Output of a DFT surrogate for real and hypothetical materials

- glassy AlScSiLaOxNy (Al:Sc:Si:La = 37:31:23:9, O:N = 89:11): ML-r2SCAN meta-GGA (remark: a learned potential made the glass) predicted gap with tail states 3.5 eV
- glassy Si0.35S0.65: ML-r2SCAN+D3 (remark: a learned potential made the glass) predicted gap without tail states 3.1 eV
- amorphous As58S32Se10: ML-HSE06 hybrid DFT (remark: a learned potential made the glass) predicted gap without tail states 2.2 eV
- glassy Si0.7La0.24Ta0.06O1.91: ML-r2SCAN meta-GGA (remark: a learned potential made the glass) predicted gap with tail states 4.4 eV
- amorphous Sb93Y7 oxide: ML-r2SCAN meta-GGA (remark: a learned potential made the glass) predicted gap with tail states 2.4 eV
- glassy Ga0.18As0.18Se0.64: ML-HSE06 hybrid DFT (remark: a learned potential made the glass) predicted gap without tail states 2.1 eV
- amorphous Al48Sc35Si17 oxide: ML-HSE06 hybrid DFT (remark: a learned potential made the glass) predicted gap with tail states 5.4 eV
- amorphous Mg63Si31Ti6 oxide: ML-r2SCAN meta-GGA (remark: a learned potential made the glass) predicted gap with tail states 3.5 eV